{"compound": "Nb₃Ga₂ on Cd₂SeTe(110)", "method": "ML-DFT (r2SCAN)", "specific interfacial energy [J m-2]": 1.03}
{"compound": "Pt2Ga3 on Si(111), with segregated Ga", "method": "ML-DFT (r2SCAN)", "specific interfacial energy [J m-2]": 0.44}
{"compound": "LaZn₄ on diamond(001)", "method": "ML-DFT (r2SCAN)", "specific interfacial energy [J m-2]": 3.77}
{"compound": "V3Pt on InGaP2(110)", "method": "ML-DFT (r2SCAN)", "specific interfacial energy [J m-2]": 0.69}
{"compound": "TaSi₂ on CdTe(110)", "method": "ML-DFT (r2SCAN)", "specific interfacial energy [J m-2]": 1.67}
{"compound": "PdSb on GaN(0001)", "method": "ML-DFT (r2SCAN)", "specific interfacial energy [J m-2]": 1.52}
{"compound": "Ni₂B on CdSe(0001̄)", "method": "ML-DFT (r2SCAN)", "specific interfacial energy [J m-2]": 1.50}
{"compound": "Ti₂Ga on Ga₂AsP(001)", "method": "ML-DFT (r2SCAN)", "specific interfacial energy [J m-2]": 0.26}
{"compound": "Pd₂Ga on Ge(001)", "method": "ML-DFT (r2SCAN)", "specific interfacial energy [J m-2]": 0.67}
{"compound": "Zr₂Cu on Ge(111)", "method": "ML-DFT (r2SCAN)", "specific interfacial energy [J m-2]": -1.15}
{"compound": "ScNiGa₂ on Ge(111)", "method": "ML-DFT (r2SCAN)", "specific interfacial energy [J m-2]": 0.52}
{"compound": "MgCu₂ on InAlAs₂(110)", "method": "ML-DFT (r2SCAN)", "specific interfacial energy [J m-2]": 0.50}
{"compound": "NbPd₃ on BP(001)", "method": "ML-DFT (r2SCAN)", "specific interfacial energy [J m-2]": 1.10}
{"compound": "HfSn on 3C-SiC(001)", "method": "ML-DFT (r2SCAN)", "specific interfacial energy [J m-2]": 1.58}
{"compound": "ZrNi₂Ga on O-terminated diamond(001)", "method": "ML-DFT (r2SCAN)", "specific interfacial energy [J m-2]": -3.94}
{"compound": "CuS2 on 4H-SiC(0001)", "method": "ML-DFT (r2SCAN)", "specific interfacial energy [J m-2]": 0.83}
{"compound": "Pt2Ge on ZnSe(001)", "method": "ML-DFT (r2SCAN)", "specific interfacial energy [J m-2]": 0.95}
{"compound": "Hf on O-terminated diamond(001)", "method": "ML-DFT (r2SCAN)", "specific interfacial energy [J m-2]": -6.23}
{"compound": "Pd₃B on Cd₂SeTe(001)", "method": "ML-DFT (r2SCAN)", "specific interfacial energy [J m-2]": 0.62}
{"compound": "RhSi on AlGaSb₂(001)", "method": "ML-DFT (r2SCAN)", "specific interfacial energy [J m-2]": 0.84}
{"compound": "VB on CdS(101̄0)", "method": "ML-DFT (r2SCAN)", "specific interfacial energy [J m-2]": 1.78}
{"compound": "Sc3Si5 on ZnO(0001)", "method": "ML-DFT (r2SCAN)", "specific interfacial energy [J m-2]": -4.64}
{"compound": "V₃Si on InGaP₂(001)", "method": "ML-DFT (r2SCAN)", "specific interfacial energy [J m-2]": 0.23}
{"compound": "Pt₃In on AlGaSb₂(110)", "method": "ML-DFT (r2SCAN)", "specific interfacial energy [J m-2]": -0.49}
{"compound": "La₂Sn₅ on β-Ga₂O₃(100)", "method": "ML-DFT (r2SCAN)", "specific interfacial energy [J m-2]": -1.85}
{"compound": "NbPd₃ on Ge(110)", "method": "ML-DFT (r2SCAN)", "specific interfacial energy [J m-2]": 0.31}
{"compound": "ZrAl3 on 4H-SiC(0001)", "method": "ML-DFT (r2SCAN)", "specific interfacial energy [J m-2]": 1.87}
{"compound": "Co on Cd₂SeTe(110)", "method": "ML-DFT (r2SCAN)", "specific interfacial energy [J m-2]": 1.94}
{"compound": "V3Si on CdS(0001)", "method": "ML-DFT (r2SCAN)", "specific interfacial energy [J m-2]": 0.24}
{"compound": "TiAl on c-BN(001)", "method": "ML-DFT (r2SCAN)", "specific interfacial energy [J m-2]": 2.13}
{"compound": "NbH₂ on AlN(0001̄)", "method": "ML-DFT (r2SCAN)", "specific interfacial energy [J m-2]": 1.27}
{"compound": "ScCo on InP(001)", "method": "ML-DFT (r2SCAN)", "specific interfacial energy [J m-2]": -0.55}